Surrogate-model predictions

Ca(111)/NdMg<sub>2</sub>(111) junction; surrogate r2SCAN+rVV10; work of separation (WoS): 1.32 J/m2
Fm-3m YP(100) on Pnma SrCaGe(001); surrogate r2SCAN+rVV10 (remark: this method failed a lab check: work of separation); work of separation (WoS): 0.86 J/m2
LaRh<sub>2</sub>(111)/CrB<sub>4</sub>(001) junction; surrogate r2SCAN+rVV10; work of separation (WoS): 3.2 J/m2
Rb<sub>2</sub>S(111)/La<sub>2</sub>O<sub>2</sub>Se(0001) junction; surrogate r2SCAN+rVV10; work of separation (WoS): 0.24 J/m2
TiH<sub>2</sub>(101)/Ni<sub>3</sub>B(001) junction; surrogate r2SCAN+rVV10; work of separation (WoS): 3.5 J/m2
Pa(110)/MgCu<sub>2</sub>(110) junction; surrogate r2SCAN+rVV10; work of separation (WoS): 3.32 J/m2
Pm-3m AuZn(111) on Pnnm RuP2(010); surrogate r2SCAN+rVV10 (remark: this method failed a lab check: work of separation); work of separation (WoS): 1.82 J/m2
BaAgSb(0001)/LaSeF(0001) junction; surrogate r2SCAN+rVV10; work of separation (WoS): 0.89 J/m2
Nd<sub>2</sub>O<sub>3</sub>(0001)/cubic GaN(111)A junction; surrogate r2SCAN+rVV10; work of separation (WoS): 2.56 J/m2
Ba<sub>2</sub>ZnSb<sub>2</sub>(110)/CuGaSe<sub>2</sub>(101) junction; surrogate r2SCAN+rVV10; work of separation (WoS): 0.78 J/m2
Ru(0001)/BaMg<sub>2</sub>Sb<sub>2</sub>(0001) junction; surrogate r2SCAN+rVV10 (remark: this method failed a lab check: work of separation); work of separation (WoS): 2.3 J/m2
PdHg(110)/InGaZnO<sub>4</sub>(11-20) junction; surrogate r2SCAN+rVV10 (remark: this method failed a lab check: work of separation); work of separation (WoS): 1.11 J/m2
Ge<sub>4</sub>As<sub>2</sub>Te<sub>7</sub>(0001)/ferroelectric orthorhombic HfO<sub>2</sub>(100) junction; surrogate r2SCAN+rVV10; work of separation (WoS): 0.41 J/m2
PtTe<sub>2</sub>(0001)/TmTl(110) junction; surrogate r2SCAN+rVV10; work of separation (WoS): 1.42 J/m2
TaNi<sub>2</sub>(001)/Cu<sub>3</sub>Al(100) junction; surrogate r2SCAN+rVV10; work of separation (WoS): 3.8 J/m2
Au(100)/LuRh<sub>2</sub>(100) junction; surrogate r2SCAN+rVV10; work of separation (WoS): 3.65 J/m2
TiN(100)/Dy(10-11) junction; surrogate r2SCAN+rVV10; work of separation (WoS): 2.26 J/m2
Au(110)/BeF<sub>2</sub>(10-10) junction; surrogate r2SCAN+rVV10 (remark: this method failed a lab check: work of separation); work of separation (WoS): 0.44 J/m2
Pm-3m LuPd(100) on P-3m1 HfS2(0001); surrogate r2SCAN+rVV10 (remark: this method failed a lab check: work of separation); work of separation (WoS): 2.11 J/m2
BaSnO<sub>3</sub>(100)/cubic CuI(100) junction; surrogate r2SCAN+rVV10; work of separation (WoS): 0.84 J/m2
InTe(110)/Ta<sub>2</sub>B(101) junction; surrogate r2SCAN+rVV10; work of separation (WoS): 2.31 J/m2
Bi(0001)/Ni<sub>2</sub>Ge(001) junction; surrogate r2SCAN+rVV10; work of separation (WoS): 1.82 J/m2
I4/mmm NbGa3(001) on Cmcm ScSi(010); surrogate r2SCAN+rVV10; work of separation (WoS): 2.31 J/m2
Pt(111)/TaNi<sub>2</sub>(112) junction; surrogate r2SCAN+rVV10; work of separation (WoS): 5.5 J/m2